At the ML-DFT-r2SCAN level, P3Re2 in Pbcn shows a highest phonon frequency ω_max of 497 cm⁻¹.
At the ML-DFT-r2SCAN level, GdMo2O9Sb in C2/c shows a highest phonon frequency ω_max of 994 cm⁻¹.
According to ML-DFT-r2SCAN, HfO6S2 in P21/c has a highest phonon frequency ω_max of 1131 cm⁻¹.
According to ML-r²SCAN+rVV10, C4H14CaN2O7 in P-1 has a highest phonon frequency ω_max of 3654 cm⁻¹.
At the ML-r²SCAN+U level, copper(II) tantalate in P-31m shows a highest phonon frequency ω_max of 793 cm⁻¹.
According to ML-DFT-r2SCAN, AgAlCu4Ge2La4 in I-42m has a highest phonon frequency ω_max of 251 cm⁻¹.
At the ML-DFT-r2SCAN level, AgPSe2 in C2/m shows a highest phonon frequency ω_max of 437 cm⁻¹.
According to ML-DFT-r2SCAN, GeMoO5 in Pbcn has a highest phonon frequency ω_max of 1007 cm⁻¹.